About these data: all values are estimated by a machine-learned model of the named method and are neither calculated nor measured. Some random noise has been added.

If you need the binding energy of the added interstitial for the complex formed when a single Ti interstitial joins the vacancy-dopant cluster AsV in diamond cubic Si (Fd-3m) (remark: all defects neutral), surrogate HSE06 gives about 2.7 eV.
For Na substituting for W next to a single Au adatom in single-layer WS₂, we find the surrogate HSE06 association energy (energy released on pairing, with all species neutral) to be 1.7 eV.
Q: What is the surrogate HSE06 binding energy (positive if they attract) (between neutral defects) for a complex of vanadium incorporated on the gallium sublattice and oxygen incorporated on the nitrogen sublattice in GaN? A: 0.73 eV.
When an interstitial vanadium atom sitting between the Ga film and the Si(100) surface (remark: an idealized interface) is treated with surrogate r²SCAN, the dopant segregation energy (best interface site relative to the semiconductor interior, negative if the interface is preferred) is about -1.81 eV.
The surrogate r²SCAN value of the bulk-to-interface segregation energy for amorphous Sn₀.₆Zn₀.₄O₁.₆ on Si(100) with the Fe_i defect at the interface (remark: an idealized interface; a learned potential made the glass) is -0.4 eV.
Evaluating the Eb (> 0 is attractive) for neutral defects for Be on Ga's site next to interstitial Ti in InGaZnO4 (P2/m, an ordered alloy) with surrogate HSE06 gives 4.87 eV.
Using surrogate r2SCAN+rVV10, we find that the relaxed separation work (lower of the values for leaving the impurity on the film or on the substrate) for a film of Re(0001) on molybdenum disilicide-type MoSi₂(001) with C at a coverage of 2/3 ML at the interface (remark: this method has passed no lab check, and failed one on pairs that react) is 3.31 J m-2.
The short answer is that the surrogate HSE06 E_bind (neutral defects, isolated defects minus complex) for the C_i-Ca_Ce complex in ceria (cerium(IV) oxide) (Fm-3m) is about 1.61 eV.
For the Ni–Sb complex (Ni_Ge–Sb_O) in rutile GeO2, the association energy for neutral defects (positive if bound) expected from surrogate HSE06 is about 2.6 eV.
The table lists the surrogate HSE06 binding energy (positive if they attract) (between neutral defects) for the Auᵢ–Se_O center in bixbyite indium oxide (Ia3̄) as 0.35 eV.
For a single STeV defect in diamond-cubic germanium (remark: all defects neutral), surrogate HSE06 gives the cumulative binding energy as 4.5 eV.
For RuAl(110) in contact with orthorhombic perovskite-type SrHfO₃(001) across an interface containing 0.44 ML of Al (remark: this method failed a lab check: a work of adhesion's change between two substrates), we find the surrogate r2SCAN+rVV10 relaxed separation energy per unit area to be about 2.1 J m-2.
For reference, the surrogate HSE06 binding energy of the complex (neutral defects, isolated defects minus complex) for a pair made of cadmium substituting for silicon and manganese substituting for silicon (CdSi–MnSi) in zinc-blende SiGe (an ordered alloy) is 0.8 eV.
Method: surrogate HSE06; property: binding energy (positive if they attract) (between neutral defects); structure: the complex formed by Pt on a lattice site and a Ti interstitial in α-Ge; value: 2.0 eV.
[surrogate HSE06] The binding energy of the added interstitial for the Na interstitial added to a vacancy with four Sb on neighbouring lattice sites in α-Ge (remark: all defects neutral) is 1.00 eV.
According to surrogate r²SCAN, the dopant segregation energy (positive if the dopant prefers the semiconductor interior to every interface site) for substitutional Mg on the Si site at the interface that Si(100) forms with amorphous AlN₀.₁₄O₁.₂₉ (remark: an idealized interface; a learned potential made the glass) equals -2.1 eV.
The work of separation for Cu(111) bonded to orthorhombic perovskite-type LaGaO₃(100) with 9.4 atoms of Si per square nanometre in between (remark: this method failed a lab check: a work of adhesion's change between two substrates), according to surrogate r2SCAN+rVV10, is 1.6 J m-2.
